{"compound": "Al2GeO", "space_group": "I-42d, no. 122", "method": "ML-r²SCAN", "Tr(κ_L)/3 of the isotopically pure material at 300 K (BTE, r2SCAN functional) [W/(m·K)]": 7}
{"compound": "Mo(110) on Li-terminated LiAlO2(101)", "method": "ML-r2SCAN+rVV10", "remark": "this method failed a lab check", "ideal work of separation (W_sep) [J/m2]": 1.0}
{"compound": "scheelite-type SrZnF4(101)/hexagonal ZnO(0001)A junction", "method": "ML-r2SCAN+rVV10", "remark": "this method failed a lab check", "separation work [J/m2]": 1.7}
{"compound": "film of monoclinic TiS3(001) on monoclinic ScNbO4(010)", "method": "ML-r2SCAN+rVV10 with HSE06 band edges", "valence band lineup (TiS3 measured from ScNbO4) [eV]": 1.9}